compound & symmetry & case & functional & remark & transition level above valence band (+1/0) [eV] \\
\hline
calcium tin oxide (CaSnO$_{3}$) & #140 & interstitial tin & ML-r2SCAN with HSE06 band edges & further charges may be stable & 3.97 \\
NdMnO$_{4}$Br & #2 & bromine-on-oxygen antisite & ML-HSE06 & further charges may be stable; 4f levels left out & 0.70 \\
ordered W$_{0.5}$Mo$_{0.5}$Se$_{2}$ & #35 & interstitial molybdenum & ML-HSE06 & further charges may be stable & 1.13 \\
CuAlO2 & P63/mmc & interstitial H & ML-HSE06 & further charges may be stable & 0.76 \\
beryllium telluride (BeTe) & #186 & lithium at the beryllium position & ML-r2SCAN with HSE06 band edges & further charges may be stable & 0.01 \\
CuBSe$_{2}$ & #33 & chromium at the copper position & ML-r2SCAN with HSE06 band edges & further charges may be stable & 0.64 \\
SrCa$_{5}$O$_{6}$ & #12 & nitrogen at the oxygen position & ML-HSE06 & further charges may be stable & 1.05 \\
FrLi$_{2}$Al$_{6}$Sb$_{3}$Te$_{6}$ & #115 & phosphorus at the francium position & ML-r2SCAN with HSE06 band edges & further charges may be stable & 0.50 \\
TiSn$_{3}$O$_{8}$ & #71 & antimony at the tin position & ML-r2SCAN with HSE06 band edges & further charges may be stable & 3.06 \\
MgZn$_{2}$S$_{3}$ & #44 & aluminum at the magnesium position & ML-r2SCAN with HSE06 band edges & further charges may be stable & 3.63 \\
Be$_{3}$WN$_{4}$ & #121 & oxygen at the nitrogen position & ML-HSE06 & further charges may be stable & 3.38 \\
Mg$_{3}$GaN$_{3}$ & #123 & missing nitrogen atom & ML-r2SCAN with HSE06 band edges & further charges may be stable & 1.07 \\
strontium yttrate (SrY$_{2}$O$_{4}$) & #63 & chlorine at the oxygen position & ML-HSE06 & further charges may be stable & 4.69 \\
hexagonal tungsten bronze-type aluminum trifluoride & - & sulfur at the fluorine position & ML-r2SCAN with HSE06 band edges & further charges may be stable & 3.60 \\
gallium(III) nitride (GaN) & #186 & iron at the gallium position & ML-r²SCAN & further charges may be stable & 0.38 \\
BiIn$_{3}$Te$_{4}$ & #9 & hydrogen at an interstitial site & ML-r2SCAN+rVV10 with HSE06 band edges & further charges may be stable & 0.75 \\